| crystal | space group | method | hydrostatic bulk modulus [GPa] |
|---|---|---|---|
| MnTl2ZnB2O7 | Pnma | ML-r²SCAN | 44 |